About these data: all values are estimated by a machine-learned model of the named method and are neither calculated nor measured. Some random noise has been added.

The ML-predicted r2SCAN+rVV10 prediction for the relaxed separation energy per unit area of the Tl(0001)-on-MoB2(01-12) (rhombohedral MoB2 structure) interface carrying 13.1 atoms/nm² of N (remark: this method has passed no lab check, and failed one on pairs that react) is about 1.4 J/m².
ML-predicted r2SCAN predicts the work of adhesion (energy per area to part the interface into relaxed surfaces, leaving the impurity where the energy is lower) for the Bi(0001)/B-ended W2B(001) (CuAl2 structure) interface after the addition of Cl at 9.7 atoms per nm² (remark: not checked against measurements) to be 0.0 J/m2.
Our ML-predicted r2SCAN+rVV10 estimate of the relaxed work of adhesion for an overlayer of Sr(001) on Zr-ended aluminium diboride-type ZrB2(0001) with 8.7 atoms/nm² of Cl at the buried interface (remark: this method has passed no lab check, and failed one on pairs that react) is about 0.9 J/m².
Applied to the interface between Pd(111) and WO3(010) (monoclinic tungsten trioxide structure) containing 4.5 atoms/nm² of O (remark: not checked against measurements), ML-predicted r2SCAN gives the relaxed separation energy per unit area as 0.1 J/m².
When the Sn(100)/C49-type TiSi2(010) junction incorporating 6.6 atoms/nm² of Cl (remark: this method has passed no lab check, and failed one on pairs that react) is treated with ML-predicted r2SCAN+rVV10, the relaxed work of separation is 0.4 J/m².
ML-predicted r2SCAN+rVV10 work of separation (relaxed, with the impurity staying on whichever surface gives the lower energy) for the Cd(0001)/LiNbO3(11-20) (lithium niobate structure) stack with 12.2 atoms/nm² of C between the layers (remark: this method failed a lab check: a work of adhesion's change between two substrates): 0.6 J/m².
For an interface holding 3/4 ML of S between Ga(010) and W2C(111) (ζ-Fe2N structure) (remark: this method has passed no lab check, and failed one on pairs that react), the relaxed separation work (lower of the values for leaving the impurity on the film or on the substrate) expected from ML-predicted r2SCAN+rVV10 is about 1.2 J/m².
Within ML-predicted r2SCAN+rVV10, the film-substrate work of separation (including relaxation, with the impurity remaining on the surface where it is more stable) for the Li(110)-on-TaN-ended Ta2N(-12-11) (ε-Fe2N structure) interface carrying Cl at 3.9 atoms per nm² (remark: this method has passed no lab check, and failed one on pairs that react) comes to about 1.97 J/m2.
Our ML-predicted r2SCAN estimate of the impurity-modified work of separation for TiN(001) bonded to caesium chloride-type RuSi(110) with an amount of Mg equivalent to 0.54 ML in between (remark: not checked against measurements) is 0.98 J/m².
Evaluating the separation energy per unit area (after relaxation, impurity kept on the side that minimizes the energy) for a layer of Au(111) on a substrate of C49-type TiSi2(111) with 2/3 ML of B sandwiched between them (remark: this method has passed no lab check, and failed one on pairs that react) with ML-predicted r2SCAN+rVV10 gives about 1.5 J/m2.
